Neural-network predictions for known or invented materials:

film of BaO2H2 (10-1) on AlNbO4 (001) by ML-r2SCAN+rVV10 (remark: this method failed a lab check) -> interface separation energy 0.9 J/m^2
film of CaHCl (001) on cubic LaAlO3 (110) by ML-r2SCAN+rVV10 (remark: this method failed a lab check) -> interface separation energy 0.5 J/m^2